Neural-network predictions for known or invented materials (not calculations):

crystal & space group & system & functional & result \\
\hline
NaZnGa$_3$As$_2$Se$_2$ (21-30) & P3m1 & - & ML-RPBE & DFT-RPBE adsorption energy E$_{ads}$ of N 1.5 eV \\
Ni4Sn3Si & P21/m & (001) surface & an ML model of the study of adsorption in HSE06+D4 (starting from r2SCAN's structures) & adsorption energy of oxygen from HSE06 with the D4 dispersion correction 1.2 eV \\